monoclinic CuBiO$_3$ (space group C2/m), neutral Bi-site vacancy, Bi-rich regime
functional: ML-r2SCAN
ΔE$_f$ without atomic relaxation: 7.5 eV

rhombohedral In$_2$S$_2$Se (space group R$\bar{3}$m), neutral Se-site vacancy, Se-rich regime
functional: ML-r2SCAN+rVV10
ΔE$_f$ without atomic relaxation: 3.00 eV

tetragonal AgLiIn$_2$S$_4$ (space group I$\bar{4}$), neutral Ag-site vacancy, Ag-rich regime
functional: ML-r2SCAN
ΔE$_f$ without atomic relaxation: 1.67 eV

orthorhombic CrPtSn (space group Pnma), neutral Cr-site vacancy, Cr-rich regime
functional: ML-r2SCAN
ΔE$_f$ without atomic relaxation: 0.90 eV

tetragonal Cu$_2$In$_3$ (space group I4/mmm), neutral In-site vacancy, In-rich regime
functional: ML-r2SCAN
ΔE$_f$ without atomic relaxation: 1.00 eV

tetragonal CaCuO$_2$ (space group P4/mmm), neutral Ca-site vacancy, Ca-rich regime
functional: ML-r2SCAN
ΔE$_f$ without atomic relaxation: 8.7 eV

tetragonal SrAl$_2$Ge$_2$ (space group I4/mmm), neutral Al-site vacancy, Al-rich regime
functional: ML-r2SCAN
ΔE$_f$ without atomic relaxation: 1.20 eV

Ca3Ga2O6 (space group I4/mmm), neutral O vacancy, O-rich
functional: ML-r2SCAN
ΔE$_f$ without atomic relaxation: 5.2 eV

tetragonal SrRu$_6$S$_{12}$ (space group P4/n), neutral S-site vacancy, S-rich regime
functional: ML-r2SCAN
ΔE$_f$ without atomic relaxation: 2.91 eV

tetragonal CuGaC$_2$ (space group I$\bar{4}$2d), neutral Ga-site vacancy, Ga-rich regime
functional: ML-r2SCAN
ΔE$_f$ without atomic relaxation: 3.44 eV

NiMg3 (space group Pnma), neutral Mg vacancy, Mg-rich
functional: ML-r2SCAN
ΔE$_f$ without atomic relaxation: 1.53 eV

monoclinic FeAs$_4$ (space group C2/c), neutral Fe-site vacancy, Fe-rich regime
functional: ML-r2SCAN
ΔE$_f$ without atomic relaxation: 2.53 eV

triclinic C$_{19}$H$_{15}$NO$_2$S (space group P$\bar{1}$), neutral H-site vacancy, H-rich regime
functional: ML-r2SCAN
ΔE$_f$ without atomic relaxation: 2.33 eV

orthorhombic SrMgTe$_2$ (space group Pnma), neutral Mg-site vacancy, Mg-rich regime
functional: ML-r2SCAN
ΔE$_f$ without atomic relaxation: 3.06 eV

LaCo2Zn2 (space group P4/mmm), neutral La vacancy, La-rich
functional: ML-r2SCAN
ΔE$_f$ without atomic relaxation: 3.35 eV

ErMg2As2 (space group P4/nmm), neutral Mg vacancy, Mg-rich
functional: ML-r2SCAN
ΔE$_f$ without atomic relaxation: 0.69 eV

orthorhombic barium tetraborate (space group Pmn2$_1$), neutral B-site vacancy, B-rich regime
functional: ML-r2SCAN
ΔE$_f$ without atomic relaxation: 11.3 eV

fcc titanium, neutral vacancy, Ti-rich regime
functional: ML-r2SCAN
ΔE$_f$ without atomic relaxation: 2.23 eV

cubic ordered FeAl$_{1.5}$Ga$_{0.5}$ (space group Fd$\bar{3}$m), neutral Ga-site vacancy, Ga-rich regime
functional: ML-r2SCAN
ΔE$_f$ without atomic relaxation: 1.69 eV

cubic tricopper germanide (space group Fm$\bar{3}$m), neutral Ge-site vacancy, Ge-rich regime
functional: ML-r2SCAN
ΔE$_f$ without atomic relaxation: 0.85 eV

tetragonal LaMgCo (space group I4/mmm), neutral La-site vacancy, La-rich regime
functional: ML-r2SCAN
ΔE$_f$ without atomic relaxation: 2.93 eV

cubic calcium monotelluride (space group Fm$\bar{3}$m), neutral Ca-site vacancy, Ca-rich regime
functional: ML-r2SCAN
ΔE$_f$ without atomic relaxation: 6.1 eV

RaCuInF7 (space group C2/c), neutral F vacancy, F-rich
functional: ML-r2SCAN
ΔE$_f$ without atomic relaxation: 4.65 eV

tetragonal Sc$_2$TePtPbSe$_2$ (space group P4mm), neutral Pt-site vacancy, Pt-rich regime
functional: ML-r2SCAN+rVV10
ΔE$_f$ without atomic relaxation: 1.13 eV

AlV (space group Pm-3m), neutral Al vacancy, Al-rich
functional: ML-r2SCAN
ΔE$_f$ without atomic relaxation: 2.17 eV

orthorhombic LaPtAu$_4$ (space group Cmcm), neutral Pt-site vacancy, Pt-rich regime
functional: ML-r2SCAN
ΔE$_f$ without atomic relaxation: 1.23 eV

monoclinic Pd$_5$B$_2$ (space group C2/c), neutral Pd-site vacancy, Pd-rich regime
functional: ML-r2SCAN
ΔE$_f$ without atomic relaxation: 1.90 eV

orthorhombic Ca$_2$ZrO$_4$ (space group Pnma), neutral Ca-site vacancy, Ca-rich regime
functional: ML-r2SCAN
ΔE$_f$ without atomic relaxation: 10.9 eV

orthorhombic strontium lutetium oxide (space group Pnma), neutral Lu-site vacancy, Lu-rich regime
functional: ML-r2SCAN
ΔE$_f$ without atomic relaxation: 15.2 eV

cubic GaBF$_4$ (space group P2$_1$3), neutral B-site vacancy, B-rich regime
functional: ML-r2SCAN
ΔE$_f$ without atomic relaxation: 9.3 eV

monoclinic Ra$_3$Zn$_2$CdS$_3$O$_3$ (space group Pm), neutral S-site vacancy, S-rich regime
functional: ML-r2SCAN
ΔE$_f$ without atomic relaxation: 3.95 eV

TlAg7Ga8O16 (space group P1), neutral Ag vacancy, Ag-rich
functional: ML-r2SCAN
ΔE$_f$ without atomic relaxation: 1.16 eV